Rough figures, taken from calculations and perturbed at random.

In the case of Bi2Se3 monolayer/Tl(10-10), the work of adhesion W_adh for rigid separation from approximate r2SCAN+rVV10 is about 0.8 J/m^2.
This section concerns a bilayer with PtSTe on top of HfSe2, whose E_c(PtSTe) - E_c(HfSe2) in approximate r2SCAN+rVV10 with HSE06 band edges is about 0.59 eV.
Next is the KSb0.5Ta0.5O3/Bi0.5Y0.5ScO3 heterojunction grown on NdScO3(001) (remark: this method failed a lab check: barrier for electrons), where approximate dielectric-dependent hybrid + spin-orbit coupling puts the E_c(Y0.5Bi0.5ScO3) - E_c(KTa0.5Sb0.5O3) at about 0.40 eV.
The table lists the approximate DFT-HSE06 partitioning energy (bulk Al0.25Ga0.75As minus bulk GaAs) for substitutional B on the Al or Ga site at the Al0.25Ga0.75As/GaAs(001) heterointerface (1.56·10¹⁴ at./cm²) as about 0.05 eV.
The approximate DFT-r2SCAN value of the max. E_TS over solute jumps for Ni migration by the vacancy mechanism in ZnTe (F-43m, zinc-blende, on Zn's site, paired with a vacancy of Zn, charge -2, unpaired electrons: 2) is about 0.79 eV.
For the solute–vacancy binding energy E_b (E_b > 0 for attraction) of migration of the Mo_Ir–V_Ir pair in Ir (Fm-3m, fcc), approximate DFT-r2SCAN yields -0.08 eV.
